# Predictions of a model fitted to DFT for real and hypothetical materials (not calculations)

Calculations on NiPt2Zr6 [C2/m] with ML-r2SCAN meta-GGA yield a magnetic moment of 0.001 μB per atom.